Surrogate-model predictions

estimated HSE06 run on 4H-SiC, aluminum substituting for silicon paired with iron at a carbon site finished: charge-neutral pair binding energy = 2.13 eV
ML-HSE06 run on monoclinic HfO2, extra, interstitial Co atom beside a Sr atom occupying a Hf site finished: binding energy of the complex formed via Sr_Hf(0) + Co_i(+3) → Sr_Hf–Co_i(+3) = 0.46 eV